Rough figures, taken from calculations and perturbed at random

When silicon substituting for hafnium complexed with titanium substituting for hafnium (Si_Hf–Ti_Hf) in ferroelectric orthorhombic HfO2 is calculated with approximate DFT-HSE06, the transition level below conduction band (+1/0) is 5.71 eV.